Rough figures, taken from calculations and perturbed at random.

For the migration barrier along [1 1 0] for migration of the boron interstitial in C54 titanium disilicide (Fddd, #70), the approximate r2SCAN value is 1.5 eV.
Evaluating the migration barrier along [0 0 1] for migration of the tungsten interstitial in rutile germania (P4$_{2}$/mnm, #136, q=+3, unpaired electrons: 1) with approximate r2SCAN gives about 2.1 eV.
The approximate HSE06 number for the E$_{m}$ (3D) of migration of the boron interstitial in zinc-blende ZnS (F-43m, #216, q=+3) is about 0.99 eV.
This section concerns migration of the tantalum interstitial in bixbyite yttria (Ia-3, #206, q=+2, unpaired electrons: 3) (remark: If the spin changes on the way, to 1 unpaired electrons, the barrier in r2SCAN could be as low as 2.12 eV; If the spin changes on the way, to 1 unpaired electrons, the barrier in HSE06 could be as low as 2.26 eV), whose E$_{m}$ (3D) in approximate HSE06 is about 2.66 eV.
